Q: What does ML-r²SCAN give for orthorhombic nickel cobalt selenide Ni2CoSe2 [Ibam]?
A: The heat of formation is -0.17 eV per atom.